# Machine-learning estimates for real and hypothetical materials (not simulated directly)

At the ML-r²SCAN level, a neutral N monovacancy (V_{N}) in tetragonal CaLaNiN2 [I4mm] (N-rich) shows an E_f of 1.81 eV.